Surrogate-model predictions

When tetragonal CaHCl(001)/orthorhombic Bi2SiO5(110) is calculated with ML-estimated r²SCAN+rVV10, the work of separation is 0.14 J/m².